A fitted model's guesses for real and hypothetical materials (not simulated directly)

We ran ML-r²SCAN on Y2NiAu8 (P4/mmm) and found that its reflectance (450 nm) is 51.5 %.
We ran ML-r2SCAN+rVV10 on P6/mmm ZrB2(11-20) on Fm-3m Co(100) and found that its contact potential is -0.27 eV.